Properties predicted by machine learning for possibly hypothetical materials (not simulated directly)

When F_Te in Na2SnTe4 in P2_1/c (in the growth that favours it most) is calculated with ML-r2SCAN+rVV10 with HSE06 band edges (remark: further charges may be stable), the defect formation energy with E_F halfway between the VBM and CBM is 1.20 eV. We ran ML-HSE06 on Zn3CoSe4 in P-4m2 and found that its estimated bandgap energy is 2.74 eV. We ran ML-r2SCAN+rVV10 with HSE06 band edges on ML ZrS3/graphite (remark: this method failed a lab check) and found that its Schottky barrier Φ_n is 0.16 eV. When the (001) surface of Cr3Ni12Fe in P4/mmm is calculated with ML-r²SCAN, the specific surface energy is 2.46 J/m^2.